Values estimated by a neural network for possibly hypothetical materials.

## Ac2O2(O2) (Immm, orthorhombic)
ML-r²SCAN results
ε∞: 3.8

## Yb2ScNbO6 (P21/c, monoclinic)
ML-r²SCAN results
ion-clamped dielectric constant (r²SCAN): 10